Approximate values: calculated results with some random noise added.

System: vacancy-assisted diffusion of substitutional Ge on Zr sites in ZrO2 (zirconium(IV) oxide) (P2_1/c, no. 14, monoclinic, net charge -4); functional: approximate HSE06; energy of the highest-lying transition state in which the impurity atom moves: about 2.05 eV.
The approximate r2SCAN+rVV10 with HSE06 band edges prediction for the Ec − EF at the interface of Fm-3m Cu(110) on P21/c La2SiO5(100) (remark: this method failed a lab check: a barrier's change between two metals on one substrate) is 2.24 eV.
We report the approximate HSE06 segregation energy E_seg from the GaAs interior for Se incorporated on As or P sites at the In0.5Ga0.5P/GaAs(001) heterojunction interface (areal density 1.56 × 10¹⁴ cm⁻²) as about -0.07 eV.
Checked the approximate r2SCAN (+/-) thermodynamic transition level above the valence band edge for S on Ge's site next to interstitial F in diamond-cubic Ge (Fd-3m) and got about 0.25 eV.
The approximate HSE06 functional places the (3+/2+) thermodynamic transition level below the conduction band edge for the C_O-Y_Zr associate in monoclinic zirconium(IV) oxide (P2_1/c, no. 14) at about 2.27 eV.
The predicted electron barrier height shift for substitutional In on Si site 2 of plane 3, with 4 Si nearest neighbors, in sample 10 of an amorphous Ti0.50Si0.50 contact to Si, using approximate r2SCAN (VASP, relaxed, spin orbit: False), is about 0.36 eV.
In approximate HSE06 + spin-orbit coupling, the barrier height for holes going from the first layer to the second layer associated with the AlAs0.75Sb0.25–AlAs heterointerface, strained to GaAs0.8125P0.1875 (001) is about 0.65 eV.
